Machine-learning estimates:

2L-TaOsSe4
functional: ML-r²SCAN+rVV10
remark: this method failed a lab check
work of adhesion: 0.356 J/m²

NaCrF6 [P-1, triclinic]
functional: ML-r²SCAN+U
predicted band gap Eg: 0.71 eV

Ru(0001) on SnO2(110) (rutile structure)
functional: ML-r²SCAN+rVV10
remark: this method failed a lab check
interfacial work of separation: 2.02 J/m²

IrMg on a-HfO2, with 2 O/nm² at the interface
functional: ML-r2SCAN
remark: a learned potential made the glass
work of adhesion Wad for rigid separation: 3.56 J/m²

2L-PtI4
functional: ML-r²SCAN+rVV10
remark: this method failed a lab check
work of adhesion: 0.267 J/m²

Sr3WO6 [R-3, rhombohedral], at 300 K
functional: ML-r2SCAN
lattice thermal conductivity κ_pure of isotopically pure material: 5.6 W/m·K

a-Sb0.8Ba0.2O2.2–GaN interface
functional: ML-r²SCAN with hybrid band edges
remark: a learned potential made the glass; this method failed a lab check
conduction band offset (CBO, the insulator relative to the semiconductor): -0.07 eV

Cs2O(10-14) covered by PbF2(110)
functional: ML-r²SCAN+rVV10 with HSE06 band edges
Ev(film) - Ev(substrate): -2.77 eV

SrMgIn [P-62m, hexagonal], (11-21) facet
functional: ML-r2SCAN
C adsorption energy (r2SCAN): 3.16 eV

Cs2SiAs2 [Ibam]
functional: ML-r2SCAN
isotope-pure κph at T = 300 K, averaged over directions (BTE, r2SCAN): 1.13 W/m·K

TlAlP2 [I-42d], P and Tl on each other's sites, charge: 0
functional: ML-r2SCAN
energy required to interchange two atoms on nearby lattice sites: 2.61 eV

Ca3MoO6 [P2_1/c, monoclinic]
functional: ML-r2SCAN
ε_inf: 4.39

Zn0.1875Cd0.8125Te/MgTe on CdTe(110)
functional: ML-HSE06 + spin-orbit coupling
remark: this method failed a lab check
Ec(second layer) - Ec(first layer): 0.94 eV

Fe–Ge–B glass (73 at.% Fe, 14 at.% Ge and 13 at.% B)
functional: ML-r2SCAN
remark: a learned potential made the glass; the modulus is about 15% above a fully relaxed glass's
Young's modulus (Y): 143 GPa

La2MnHfO6 [P2_1/c, monoclinic]
functional: ML-r²SCAN+U
hole effective mass: 6.4 m₀

Ru(0001) on SrF2(111) (fluorite structure)
functional: ML-r²SCAN+rVV10 with HSE06 band edges
electron injection barrier: 3.51 eV

Pd23C18N23 [P-6m2]
functional: ML-r2SCAN
formation energy: 0.22 eV per atom

In6MoO12 [R-3, rhombohedral]
functional: ML-HSE06
predicted band gap Eg: 3.54 eV

amorphous Se44As22Si34
functional: ML-r²SCAN+rVV10
remark: a learned potential made the glass
material density: 3.52 g/cm3

Ti2SiO6 [P4_2/mnm, tetragonal], (001) facet
functional: ML-r2SCAN
E_vac − E_VBM: 6.98 eV

Ag3VSeS3 [R3m, rhombohedral]
functional: ML-r²SCAN and r²SCAN+rVV10
ε_inf: 5.61

TiSe2(0001)/PbTe(100) Schottky contact
functional: ML-r²SCAN+rVV10 with HSE06 band edges
remark: this method failed a lab check
electron injection barrier: 0.60 eV

a-Sn0.9Hf0.1O1.22N0.52–GaN interface
functional: ML-r²SCAN with hybrid band edges
remark: a learned potential made the glass; this method failed a lab check
conduction band offset (CBO, the insulator relative to the semiconductor): -0.66 eV

ZrAs/GaP(110)
functional: ML-r2SCAN
areal energy density of the interface: 0.69 J/m²

amorphous Al50Zn28Sn22 oxide
functional: ML-r²SCAN+rVV10
remark: a learned potential made the glass
Young's modulus (Y): 132 GPa

WRe8C [Pmn21]
functional: ML-r²SCAN, quasi-harmonic to first order
direction-averaged linear expansion coefficient αL(300 K) computed with the r2SCAN functional: 5.2 10⁻⁶/K

In3ZrSn3O12 [R3, rhombohedral]
functional: ML-HSE06
predicted band gap Eg: 0.00 eV

Sr3Be9BiP9 [P-1]
functional: ML-r²SCAN+rVV10
formation energy: -0.64 eV per atom

TmMg7CuC [Pm-3m, cubic]
functional: ML-r2SCAN
rigidity modulus: 37.4 GPa

YTm3Mo4N8O4 [Cm, monoclinic]
functional: ML-r2SCAN
plasma energy ħω_p: 2.38 eV

HoBe4InPt2O9 [P21/c]
functional: ML-r²SCAN+U
compression modulus: 187 GPa

Na2CuN [Cmcm, orthorhombic], (100) facet, from the bulk band edges
functional: ML-r2SCAN
E_vac − E_VBM: 2.04 eV